Surrogate-model predictions

crystal & symmetry & system & functional & remark & result \\
\hline
zinc-blende GaAs & F-43m & Ba on Ga's site next to Cu on Ga's site & ML-HSE & shallow levels aren't counted & transition level above valence band (+1/0) 0.12 eV \\
diamond cubic silicon & No. 227 & pair made of a substitutional selenium dopant and a manganese interstitial & ML-predicted HSE & - & binding energy (positive if they attract) (between neutral defects) 1.05 eV \\
rutile germania & - & pair made of substitutional gallium on the germanium site and a copper interstitial & ML-predicted HSE & - & binding energy (positive if they attract) (Ga_Ge(-1) + Cu_i(+1) → Ga_Ge–Cu_i(0)) 0.61 eV \\
4H-silicon carbide & No. 186 & pair made of substitutional arsenic on the silicon site and substitutional ruthenium on the silicon site & surrogate HSE & - & binding energy (positive if they attract) (As_Si(+1) + Ru_Si(0) → As_Si–Ru_Si(+1)) 0.09 eV \\
β-Ga2O3 & C2/m & In on Ga's site next to Se on O's site & ML-predicted HSE & - & binding energy (positive if they attract) (In_Ga(0) + Se_O(+2) → In_Ga–Se_O(+2)) -0.08 eV \\
HfO2 & P21/c & In migration by the interstitial mechanism, monoclinic, charge +1 & surrogate r²SCAN & - & migration barrier 2.17 eV \\
sinoite (disilicon dinitride oxide) & - & pair made of substitutional aluminum on the silicon site and a manganese interstitial & ML-estimated HSE & shallow levels aren't counted & transition level above valence band (+2/+1) 0.82 eV \\
diamond-cubic Ge & Fd-3m & Te on Ge's site next to interstitial Ni & ML-HSE & - & binding energy (positive if they attract) (between neutral defects) -0.01 eV \\